Surrogate-model predictions

CuAu-type InGaAs2, aluminum–yttrium complex (Al_Ga–Y_In), atomically ordered alloy / estimated HSE06 / binding energy of the complex (E_F at the VBM, isolated defects minus complex) -0.06 eV
zinc-blende InP (F-43m), Ga on P's site next to Mn on In's site / ML-HSE06 / binding energy of the complex (Ga_P^0 + Mn_In^1- -> (Ga_P–Mn_In)^1-, isolated defects minus complex) 0.68 eV
baddeleyite (ZrO2), carbon–strontium complex (C_Zr–Sr_Zr) / ML-predicted HSE06 / binding energy of the complex (neutral pair from neutral constituents, isolated defects minus complex) 1.91 eV
monoclinic HfO2 (P21/c), Ca on Hf's site next to P on Hf's site / estimated HSE06 / binding energy of the complex (neutral pair from neutral constituents, isolated defects minus complex) 3.81 eV
monoclinic HfZrO4 (Pc), magnesium–rhenium complex (Mg_Hf–Re_Hf), atomically ordered alloy / ML-HSE06 / binding energy of the complex (Mg_Hf^2- + Re_Hf^0 -> (Mg_Hf–Re_Hf)^2-, isolated defects minus complex) 0.1 eV
sphalerite-type CdTe, oxygen–silicon complex (O_Te–Si_Cd) / ML-predicted HSE06 / binding energy of the complex (E_F at the CBM, isolated defects minus complex) 0.56 eV
SiC (P63mc), Mn migration by the vacancy mechanism, 4H, on Si's site, paired with a vacancy of Si, charge -1 / surrogate r2SCAN / migration barrier 4.38 eV
zinc-blende ZnSe (F-43m), germanium interstitial migration, 4+ charge state / surrogate HSE06 / migration barrier 1.71 eV
tetragonal SrTiO3 (I4/mcm), rhenium interstitial migration, 3+ charge state / estimated HSE06 / migration barrier 2.1 eV
α-GaN, niobium–phosphorus complex (Nb_Ga–P_Ga) / surrogate HSE06 (remark: shallow levels aren't counted) / trap level E_t − E_v (4+/3+) 1.16 eV
monoclinic InGaZnO4 (P2/m), sulfur–vacancy complex (S_O–V_Zn), atomically ordered alloy / surrogate HSE06 / binding energy of the complex (E_F at midgap, isolated defects minus complex) 2.85 eV
wurtzite AlN (P6_3mc), scandium–chromium complex (Sc_Al–Cr_i) / ML-HSE06 / binding energy of the complex (neutral pair from neutral constituents, isolated defects minus complex) 0.58 eV
zircon-type ZrSiO4, magnesium–vacancy complex (Mg_Zr–V_O) / ML-HSE06 / binding energy of the complex (Mg_Zr^2- + V_O^2+ -> (Mg_Zr–V_O)^0, isolated defects minus complex) 1.92 eV
hexagonal La2O3 (P-3m1), carbon–copper complex (C_La–Cu_La) / ML-estimated HSE06 / binding energy of the complex (neutral pair from neutral constituents, isolated defects minus complex) 4.23 eV
θ-Al2O3 (C2/m), gallium–zirconium complex (Ga_Al–Zr_Al) / estimated HSE06 (remark: shallow levels aren't counted) / trap level E_t − E_v (1+/0) 5.34 eV
zinc-blende GaP, bromine–vacancy complex (Br_P–V_P) / ML-HSE06 / binding energy of the complex (E_F at midgap, isolated defects minus complex) 1.12 eV
h-BN (P6_3/mmc), aluminum–lithium complex (Al_B–Li_i) / ML-predicted HSE06 / binding energy of the complex (Al_B^0 + Li_i^1+ -> (Al_B–Li_i)^1+, isolated defects minus complex) 0.54 eV
cuprite (Cu2O), silver–vacancy complex (Ag_Cu–V_Cu) / ML-estimated HSE06 / binding energy of the complex (neutral pair from neutral constituents, isolated defects minus complex) 0.66 eV
beta-Ga2O3 (C2/m), interstitial Cl next to interstitial F / estimated HSE06 / binding energy of the complex (Cl_i^1- + F_i^1- -> (Cl_i–F_i)^2-, isolated defects minus complex) 0.28 eV
anatase (TiO2), vacancy–sodium complex (V_O–Na_i) / ML-HSE06 / binding energy of the complex (neutral pair from neutral constituents, isolated defects minus complex) -0.14 eV
zinc-blende GaSb (F-43m), magnesium–rhenium complex (Mg_Ga–Re_Ga) / surrogate HSE06 / binding energy of the complex (Mg_Ga^1- + Re_Ga^0 -> (Mg_Ga–Re_Ga)^1-, isolated defects minus complex) 0.08 eV
fluorite-type CaF2 (Fm-3m), diffusion of the Ta_Ca-V_Ca complex, 1- charge state / estimated r2SCAN / migration barrier 2.63 eV
zinc-blende SiGe (F-43m), As on Si's site next to Pt on Ge's site, an ordered alloy / ML-HSE06 / binding energy of the complex (E_F at the VBM, isolated defects minus complex) 0.28 eV
diamond cubic Si, cobalt–potassium complex (Co_i–K_i) / ML-HSE06 (remark: shallow levels aren't counted) / trap depth E_c − E_t (1+/0) 0.08 eV